# Output of a DFT surrogate

Calculations on a Hf substitutional on Na (Hf$_\text{Na}$) in NaNb$_2$O$_4$(PO$_4$) (P2$_1$2$_1$2$_1$) with an ML model of the study of a defect (r²SCAN, against HSE06's band edges) (remark: further charges may be stable) yield an energy of formation of the defect with the Fermi energy at the gap centre, in the growth limit that favours it of -1.66 eV.